Estimated by a model fitted to DFT

ML-predicted hybrid DFT (HSE06) predicts that Ta on Zr's site next to W on Zr's site in monoclinic ZrO2 in P21/c (remark: shallow levels aren't counted) has a (+1/0) charge transition level above the VBM of 4.51 eV.
estimated hybrid DFT (HSE06) gives Br_{i} diffusion in garnet Y3Al5O12 (charge state +1) a migration barrier of 1.11 eV.
ML-estimated DFT (r2SCAN) gives vacancy-assisted diffusion of substitutional S on O sites in zircon-type ZrSiO4 (charge state +2) a migration barrier of 2.34 eV.
ML-DFT (r2SCAN) gives Ti_{i} diffusion in rutile stannic oxide (charge state +1) a migration barrier of 0.96 eV.
surrogate hybrid DFT (HSE06) predicts that Cd on Si's site next to a vacancy of N in beta-Si3N4 in P63/m has a binding energy of the complex (Cd_{Si}′ + V_{N}^{•••} -> (Cd_{Si}–V_{N})^{••}, positive if bound) of 3.49 eV.
surrogate DFT (r2SCAN) predicts that Se migration by the interstitial mechanism in InGaZnO4 in P2/m (ordered crystalline, charge -2) has a migration barrier of 1.17 eV.
ML-predicted DFT (r2SCAN) predicts that N_{i} diffusion in rhombohedral yttrium oxide fluoride (charge state -1) has a migration barrier of 1.4 eV.
ML-hybrid DFT (HSE06) gives Sc on Hf's site next to interstitial Ni in monoclinic HfO2 in P21/c (remark: shallow levels aren't counted) a (-1/-2) charge transition level above the VBM of 5.56 eV.
surrogate DFT (r2SCAN) predicts that Sb_{i} diffusion in θ-aluminium oxide (charge state +1) has a migration barrier of 0.52 eV.
ML-hybrid DFT (HSE06) predicts that Pd_{i} diffusion in zinc-blende boron nitride (charge state +2) has a migration barrier of 1.96 eV.
ML-DFT (r2SCAN) predicts that S_{i} diffusion in diamond-cubic carbon (charge state -2) has a migration barrier of 3.8 eV.
surrogate DFT (r2SCAN) predicts that interstitial vanadium diffusion in diamond-cubic elemental silicon (charge state +1) has a migration barrier of 1.16 eV.
ML-predicted DFT (r2SCAN) predicts that Nb migration by the vacancy mechanism in TiSi2 in Fddd (C54, on Si's site, paired with a vacancy of Si) has a migration barrier of 1.54 eV.
estimated DFT (r2SCAN) gives vacancy-assisted diffusion of substitutional Ni on Ta sites in rock-salt tantalum monocarbide a migration barrier of 4.04 eV.
estimated DFT (r2SCAN) gives C_{i} diffusion in zinc-blende gallium(III) arsenide (charge state +2) a migration barrier of 1 eV.
ML-predicted hybrid DFT (HSE06) predicts that a Cl-for-O substitution adjacent to a F interstitial (Cl_{O}–F_{i}) in monoclinic gallia (remark: shallow levels aren't counted) has a (+1/0) charge transition level above the VBM of 0.78 eV.
ML-predicted hybrid DFT (HSE06) predicts that an Au-for-C substitution adjacent to an O-for-C substitution (Au_{C}–O_{C}) in 4H-carborundum has a binding energy of the complex (Au_{C}′ + O_{C}^{•} -> (Au_{C}–O_{C})^{×}, positive if bound) of 2.32 eV.
ML-hybrid DFT (HSE06) predicts that a Fe-for-Ga substitution adjacent to a Hf-for-Ga substitution (Fe_{Ga}–Hf_{Ga}) in α-gallium(III) nitride has a binding energy of the complex (Fe_{Ga}^{×} + Hf_{Ga}^{•} -> (Fe_{Ga}–Hf_{Ga})^{•}, positive if bound) of 0.09 eV.
surrogate DFT (r2SCAN) gives Co_{i} diffusion in ordered zinc-blende InGaAs2 (charge state 0) a migration barrier of 0.18 eV.
ML-DFT (r2SCAN) predicts that Fe_{i} diffusion in wurtzite beryllia (charge state +3) has a migration barrier of 1.77 eV.
ML-estimated DFT (r2SCAN) predicts that Ta_{i} diffusion in cuprite dicopper oxide (charge state +3) has a migration barrier of 0.96 eV.
ML-hybrid DFT (HSE06) predicts that a Mn-for-In substitution adjacent to a Ta-for-In substitution (Mn_{In}–Ta_{In}) in ZB indium(III) phosphide has a binding energy of the complex (Mn_{In}′ + Ta_{In}^{•} -> (Mn_{In}–Ta_{In})^{×}, positive if bound) of 0.52 eV.
ML-predicted hybrid DFT (HSE06) gives As on N's site next to Zr on Al's site in wurtzite AlN in P63mc a binding energy of the complex (Fermi level in the middle of the gap, positive if bound) of 0.13 eV.
surrogate hybrid DFT (HSE06) gives a Lu-for-Ga substitution adjacent to a Ni interstitial (Lu_{Ga}–Ni_{i}) in zinc-blende gallium(III) antimonide in F-43m, cubic a binding energy of the complex (Lu_{Ga}^{×} + Ni_{i}^{×} -> (Lu_{Ga}–Ni_{i})^{×}, positive if bound) of 0.1 eV.
surrogate DFT (r2SCAN) gives Be migration by the interstitial mechanism in LaAlO3 in R-3c (rhombohedral, charge +2) a migration barrier of 1.34 eV.
surrogate DFT (r2SCAN) gives vacancy-assisted diffusion of substitutional Si on Cd sites in zinc-blende cadmium(II) telluride (charge state -2) a migration barrier of 1.65 eV.
ML-hybrid DFT (HSE06) gives a Cl-for-S substitution adjacent to a F interstitial (Cl_{S}–F_{i}) in molybdenite (molybdenum(IV) sulfide) in P6_3/mmc, hexagonal a binding energy of the complex (Cl_{S}^{×} + F_{i}′ -> (Cl_{S}–F_{i})′, positive if bound) of 0.26 eV.
ML-hybrid DFT (HSE06) gives vacancy-assisted diffusion of substitutional Ni on Ca sites in fluorite-type calcium difluoride (charge state 0) a migration barrier of 2.14 eV.
ML-hybrid DFT (HSE06) predicts that a Be-for-Hf substitution adjacent to a Si-on-Hf antisite defect (Be_{Hf}–Si_{Hf}) in hafnium orthosilicate in I4_1/amd, tetragonal has a binding energy of the complex (Be_{Hf}′′ + Si_{Hf}′ -> (Be_{Hf}–Si_{Hf})′′′, positive if bound) of -0.03 eV.
surrogate hybrid DFT (HSE06) predicts that a Na-for-B substitution adjacent to an Y-for-B substitution (Na_{B}–Y_{B}) in cubic boron monoarsenide (remark: shallow levels aren't counted) has a (-1/-2) charge transition level above the VBM of 1.17 eV.
ML-estimated hybrid DFT (HSE06) predicts that Ti on Zn's site next to interstitial Zn in wurtzite ZnO in P63mc has a binding energy of the complex (Ti_{Zn}^{•} + Zn_{i}^{••} -> (Ti_{Zn}–Zn_{i})^{•••}, positive if bound) of -0.87 eV.
ML-predicted DFT (r2SCAN) predicts that Pd_{i} diffusion in zinc-blende gallium(III) phosphide (charge state +2) has a migration barrier of 0.78 eV.